Machine-learning estimates, not calculations

At the ML-estimated r²SCAN level, Ta migration by the interstitial mechanism in CdTe (F-43m) (zinc-blende, charge +2) shows a migration barrier of 1.29 eV.
According to ML-predicted r²SCAN, interstitial Fe (Fe_i) diffusion in anatase titanium(IV) oxide (I4_1/amd) (charge state +2) has a migration barrier of 0.8 eV.